| Compound | Symmetry | Case | Method | Remark | Result |
|---|---|---|---|---|---|
| monoclinic LaNbOSb2 | P21 | - | ML-r2SCAN | - | modulus of rigidity 32.3 GPa |
| amorphous Y67Si33 oxide | - | - | ML-r²SCAN+rVV10 | a learned potential made the glass | energy of formation from the elements -3.59 eV/atom |
| Ga (010)/α-In2Se3 monolayer (tetrahedral In down) contact | - | - | ML-r²SCAN+rVV10 with HSE06 band edges | this method failed a lab check | ΦBn 0.32 eV |
| monoclinic HgBe2S3 | P21/m | (010) slab | ML-r2SCAN | - | E_surf 0.31 J/m² |
| non-crystalline B0.48W0.42N0.1 | - | - | ML-r2SCAN | a learned potential made the glass; the modulus is about 15% above a fully relaxed glass's | Young's modulus E 286 GPa |
| orthorhombic NaCd2GaTe4 | Pmn21 | Cd_Ga | ML-HSE06 | further charges may be stable | (0/-1) level relative to the valence band maximum 0.17 eV |
| triclinic Nb2TeBr3 | P-1 | - | ML-r²SCAN+D4 | - | ΔHf -0.92 eV/atom |
| monoclinic Li2Mg3ThS6 | C2/m | - | ML-r2SCAN | - | electron effective mass m* 0.77 m_0 |